Learned estimates of DFT results for real and hypothetical materials (not simulated directly):

compound	functional	remark	result
cubic CaS (100) with a hexagonal CdS (10-10) overlayer	ML-r2SCAN+rVV10 with HSE06 band edges	-	ΔE_v (CdS relative to CaS) 0.2 eV
hexagonal ZnO (11-20) with an orthorhombic NdRhO3 (100) overlayer	ML-r2SCAN+rVV10 with HSE06 band edges	4f levels left out	ΔE_v (NdRhO3 relative to ZnO) 1.0 eV
tetragonal Rb2HgO2 (001) with an orthorhombic YCuS2 (100) overlayer	ML-r2SCAN+rVV10 with HSE06 band edges	-	ΔE_v (YCuS2 relative to Rb2HgO2) -1.3 eV
cubic Si (100) with a tetragonal Bi2O2Te (103) overlayer, coincidence cell 4	ML-r2SCAN+rVV10 with HSE06 band edges	-	ΔE_v (Bi2O2Te relative to Si) 0.0 eV